TlPbMnCl₆ (#3) by ML-HSE → estimated band gap Eg 1.32 eV
K₃PaTe₄ (#65) by ML-HSE → estimated band gap Eg 1.52 eV
NaLi₃In₄Se₈ (#81) by ML-HSE → estimated band gap Eg 2.51 eV
MgZrO₃ (magnesium zirconium trioxide) (#11) by ML-DD-RSH-CAM with spin-orbit coupling → estimated band gap Eg 7.50 eV